Surrogate-model predictions

orthorhombic HfO₂ (Pca2₁, No. 29), (v_Hf–v_Hf) defect complex by surrogate hybrid DFT (HSE06) (remark: shallow levels aren't counted) -> (-4/-8) defect level above the top of the valence band 2.57 eV